Values estimated by a neural network for possibly hypothetical materials:

[ML-DFT (r2SCAN)] orthorhombic WMnCoNi(010) surface in Amm2, #38: surface energy = 2.6 J/m2
[ML-r2SCAN+rVV10] B-terminated ScB₂(112̄1) covered by TiN(001) (remark: this method failed a lab check): work of separation = 2.4 J/m²
[ML-DFT (r2SCAN)] triclinic Co₂CdO₂(SeO₄) in P1̄, #2: mean electron mass = 0.8 m_e
[ML-r2SCAN+rVV10] amorphous Zr56Si30Nb14 oxide (remark: a learned potential made the glass): density = 4.4 g/cm³
[ML-DFT (r2SCAN)] non-crystalline 47.1Al₂O₃·52.9ZrO₂ (remark: a learned potential made the glass): static dielectric constant = 14
[ML-DFT (r2SCAN)] tellurium in titanium at 600 K: free energy of segregation to grain boundaries = -0.4 eV
[ML-r2SCAN+rVV10] Fe(110)/1L SnSe₂ junction: unrelaxed work of separation = 5.1 J/m²
[ML-r2SCAN with HSE06 band edges] monoclinic yttrium metaborate (YB₃O₆) in P2₁/c, #14, Ca_Y (remark: further charges may be stable): transition level above valence band (0/-1) = 1.3 eV